Machine-learning estimates, not calculations

surrogate HSE06 predicts that the V_N-Cl_i pair in wurtzite GaN has a binding energy, neutral complex from neutral partners of 2.76 eV.

surrogate HSE06 gives a complex of Se at a Si site and an extra, interstitial Cu atom in diamond cubic Si (remark: shallow levels aren't counted) a ε(+2/+1) measured down from the conduction band edge of 1.03 eV.

ML-HSE06 predicts that a nearest-neighbor pair of Sc replacing an Al atom and Ca replacing an Al atom in wurtzite AlN [P63mc] (remark: shallow levels aren't counted) has an energy of the 0/-1 transition above the valence band top of 1.08 eV.

ML-estimated HSE06 predicts that Ta on B's site next to Zr on B's site in cubic BN has an association energy for Ta_B(+1) + Zr_B(+1) → Ta_B–Zr_B(+2) of 0.04 eV.

estimated HSE gives migration of the vanadium interstitial in 3C-SiC [F-43m] (q=+1) a migration barrier of 2.82 eV.

surrogate HSE06 predicts that a complex of Lu at a Hf site and Ti at a Hf site in polar orthorhombic HfO2 (remark: shallow levels aren't counted) has a transition level below conduction band (0/-1) of 5.38 eV.

ML-predicted HSE06 gives Be on Al's site next to Fe on Al's site in α-Al2O3 [R-3c] (remark: shallow levels aren't counted) a thermodynamic 0/-1 level above the valence band of 1.71 eV.

ML-predicted r2SCAN gives interstitial As, q = +3 in LaAlO3 (rhombohedral) a kinetic barrier to long-range diffusion of 1.9 eV.

surrogate HSE06 predicts that the S_O substitutional defect directly beside As occupying one Ga site in InGaZnO4 [P2/m] (an ordered alloy) has a binding energy of the +4 complex of -1.22 eV.

estimated HSE06 predicts that the 1NN complex of a single Be atom replacing Zr with a single Mn interstitial in monoclinic ZrO2 [P21/c] has a fixed-charge binding energy (q = -2) of 1.04 eV.

ML-predicted HSE06 gives N on O's site next to Y on Si's site in α-quartz SiO2 a pair binding energy (N_O(+1) + Y_Si(0) → N_O–Y_Si(+1)) of 2.36 eV.

surrogate r2SCAN predicts that diffusing W interstitials with charge 0 in Ga2O3 (β-phase) has a migration barrier of 1.29 eV.

surrogate HSE06 gives a complex of Be at a site normally held by In and a single C atom replacing P at nearest-neighbour separation in zinc-blende InP (remark: shallow levels aren't counted) a thermodynamic +2/+1 level above the valence band of 0.24 eV.

ML-estimated HSE06 predicts that sodium on the beryllium site paired with a vacancy on the beryllium site in wurtzite BeO (remark: shallow levels aren't counted) has a E(+1/0) − E_VBM of 0.88 eV.

ML-predicted HSE06 predicts that substitutional In on the Sn sublattice beside Ca on the Sn site in rutile SnO2 [P42/mnm] has a complex binding energy for total charge -3 of -0.85 eV.

ML-HSE06 gives the Ca_W-N_i complex in 2H-WS2 [P63/mmc] (remark: shallow levels aren't counted) a location of ε(+1/0) above the valence band edge of 0.06 eV.

ML-predicted HSE06 predicts that a single Ta atom replacing Hf directly beside one As atom in place of a host Hf atom in HfZrO4 [Pc] (an ordered alloy) (remark: shallow levels aren't counted) has a transition level above valence band (0/-2) of 4.67 eV.

ML-estimated HSE06 predicts that an interstitial Cr atom paired with Ge substituting for Ga at nearest-neighbour distance in zinc-blende GaAs [F-43m] (remark: shallow levels aren't counted) has a ε(+2/+1) referenced to the valence band edge of 0.6 eV.